ML estimates (not simulated directly):

With ML-r2SCAN with HSE06's shift, we obtain for a-Al₀.₃₉La₀.₃₇B₀.₂₄O₀.₄₉N₀.₆₇ (remark: a learned potential made the glass; this method failed a lab check) a predicted optical band gap (Tauc) of 3.63 eV.

Calculations on a-(SiO₂)₀.₆₂₉(Y₂O₃)₀.₂₅₈(CaO)₀.₁₁₃ with ML-r2SCAN with HSE06's shift (remark: a learned potential made the glass; this method failed a lab check) yield a predicted optical band gap (Tauc) of 6.31 eV.

Calculations on a-(La₂O₃)₀.₄₁₂(Nb₂O₅)₀.₃₄₂(TiO₂)₀.₂₄₆ with ML-r2SCAN with HSE06's shift (remark: a learned potential made the glass; this method failed a lab check) yield a predicted optical band gap (Tauc) of 4.58 eV.

Calculations on a-(HfO₂)₀.₆₈(BaO)₀.₁₉(TiO₂)₀.₁₃ with ML-r2SCAN with HSE06's shift (remark: a learned potential made the glass; this method failed a lab check) yield a predicted optical band gap (Tauc) of 4.59 eV.

With ML-r2SCAN with HSE06's shift, we obtain for amorphous Si7Ta19Te51S23 (remark: a learned potential made the glass; this method failed a lab check) a predicted optical band gap (Tauc) of 1.08 eV.

Calculations on amorphous Ge9As3O74S14 with ML-r2SCAN with HSE06's shift (remark: a learned potential made the glass; this method failed a lab check) yield a predicted optical band gap (Tauc) of 5.03 eV.

With ML-r2SCAN with HSE06's shift, we obtain for a-(P₂O₅)₀.₄₆₆(In₂O₃)₀.₂₂₉(HfO₂)₀.₃₀₅ (remark: a learned potential made the glass; this method failed a lab check) a predicted optical band gap (Tauc) of 5.23 eV.

With ML-r2SCAN with HSE06's shift, we obtain for a-Si₄Se₉₁S₅ (at.%) (remark: a learned potential made the glass; this method failed a lab check) a predicted optical band gap (Tauc) of 1.51 eV.

Calculations on a-Ge₂₀Se₄₂S₃₈ (at.%) with ML-r2SCAN with HSE06's shift (remark: a learned potential made the glass; this method failed a lab check) yield a predicted optical band gap (Tauc) of 1.98 eV.

Calculations on a-Ag₂₃Sn₄Se₇₃ (at.%) with ML-r2SCAN with HSE06's shift (remark: a learned potential made the glass; this method failed a lab check) yield a predicted optical band gap (Tauc) of 0.73 eV.

With ML-r2SCAN with HSE06's shift, we obtain for a-Ge₃₈P₂₈Se₃₄ (at.%) (remark: a learned potential made the glass; this method failed a lab check) a predicted optical band gap (Tauc) of 0.80 eV.

Calculations on amorphous As21Sn16Ag11Te52 with ML-r2SCAN with HSE06's shift (remark: a learned potential made the glass; this method failed a lab check) yield a predicted optical band gap (Tauc) of 0.40 eV.

Calculations on amorphous Ta78P22 oxide with ML-r2SCAN with HSE06's shift (remark: a learned potential made the glass; this method failed a lab check) yield a predicted optical band gap (Tauc) of 4.72 eV.

With ML-r2SCAN with HSE06's shift, we obtain for a-Hf₀.₈₁Lu₀.₁₉O₀.₁₅N₁.₁₇ (remark: a learned potential made the glass; this method failed a lab check) a predicted optical band gap (Tauc) of 2.78 eV.

Calculations on a-(TeO₂)₀.₅₆(ZrO₂)₀.₃₉(ZnO)₀.₀₅ with ML-r2SCAN with HSE06's shift (remark: a learned potential made the glass; this method failed a lab check) yield a predicted optical band gap (Tauc) of 3.82 eV.

With ML-r2SCAN with HSE06's shift, we obtain for a-As₅₅Se₄₅ (at.%) (remark: a learned potential made the glass; this method failed a lab check) a predicted optical band gap (Tauc) of 1.35 eV.

Calculations on a-Si₅₆As₂₀Te₂₄ (at.%) with ML-r2SCAN with HSE06's shift (remark: a learned potential made the glass; this method failed a lab check) yield a predicted optical band gap (Tauc) of 1.05 eV.

Calculations on amorphous Ni40Te31Bi18Ba11 oxide with ML-r2SCAN with HSE06's shift (remark: a learned potential made the glass; this method failed a lab check) yield a predicted optical band gap (Tauc) of 3.59 eV.

Calculations on amorphous Sn49Si39Ga12 oxide with ML-r2SCAN with HSE06's shift (remark: a learned potential made the glass; this method failed a lab check) yield a predicted optical band gap (Tauc) of 3.29 eV.

With ML-r2SCAN with HSE06's shift, we obtain for a-(ZnO)₀.₅₂₉(GeO₂)₀.₄₁₃(La₂O₃)₀.₀₅₈ (remark: a learned potential made the glass; this method failed a lab check) a predicted optical band gap (Tauc) of 3.65 eV.

Calculations on a-(SiO₂)₀.₇₄₉(Al₂O₃)₀.₁₇(CaO)₀.₀₈₂ with ML-r2SCAN with HSE06's shift (remark: a learned potential made the glass; this method failed a lab check) yield a predicted optical band gap (Tauc) of 6.74 eV.

With ML-r2SCAN with HSE06's shift, we obtain for amorphous Si55B36Al9 oxynitride with 20% N (remark: a learned potential made the glass; this method failed a lab check) a predicted optical band gap (Tauc) of 5.84 eV.

Calculations on a-TiO₂–SiO₂ (67 mol% TiO₂, 33 mol% SiO₂) with ML-r2SCAN with HSE06's shift (remark: a learned potential made the glass; this method failed a lab check) yield a predicted optical band gap (Tauc) of 4.29 eV.

Calculations on a-Ge₃Te₉₀Se₇ (at.%) with ML-r2SCAN with HSE06's shift (remark: a learned potential made the glass; this method failed a lab check) yield a predicted optical band gap (Tauc) of 0.50 eV.